Values estimated by a neural network for real and hypothetical materials (not simulated directly)

- CaAu5 on top of SiGe(001): ML-r²SCAN with HSE06 band edges (remark: this method failed a lab check) electron barrier 0.6 eV
- Rh3Te2 on top of 3C-SiC(001): ML-r²SCAN with HSE06 band edges (remark: this method failed a lab check) electron barrier 0.7 eV
- RhGa on β-Ga2O3(100): ML-r²SCAN with HSE06 band edges (remark: this method failed a lab check) electron barrier 0.5 eV
- Ir on 3C-SiC(001): ML-r²SCAN with HSE06 band edges (remark: this method failed a lab check) electron barrier 0.9 eV
- dititanium nitride on top of gallium nitride (000-1): ML-r²SCAN with HSE06 band edges (remark: this method failed a lab check) electron barrier 0.8 eV
- scandium monosilicide on top of diamond(110): ML-r²SCAN with HSE06 band edges (remark: this method failed a lab check) electron barrier 4.3 eV
- Ir2Si on top of H-terminated diamond(001): ML-r²SCAN with HSE06 band edges (remark: this method failed a lab check) electron barrier 4.9 eV
- vanadium on top of diamond(110): ML-r²SCAN with HSE06 band edges (remark: this method failed a lab check) electron barrier 4.3 eV
- trichromium silicide on top of 4H-SiC(0001): ML-r²SCAN with HSE06 band edges (remark: this method failed a lab check) electron barrier 1.2 eV
- La on β-Ga2O3(010): ML-r²SCAN with HSE06 band edges (remark: this method failed a lab check) electron barrier 0.0 eV
- SrVO3 on top of germanium(111): ML-r²SCAN with HSE06 band edges (remark: this method failed a lab check) electron barrier 0.4 eV
- Zr2Ni on top of aluminum nitride (10-10): ML-r²SCAN with HSE06 band edges (remark: this method failed a lab check) electron barrier 2.6 eV